Estimates for ideal, clean interfaces

formula & method & remark & work per unit area to separate the interface into two free surfaces [J/m^2] \\
\hline
NbRu(111) [P4/mmm]/KAuO2(010) [Pmmm] stack & surrogate r2SCAN+rVV10 & this method failed a lab check: work of separation & 1.27 \\
Pnma PtGe(101) on P63/mmc Hf(0001) & surrogate r2SCAN+rVV10 & - & 4.2 \\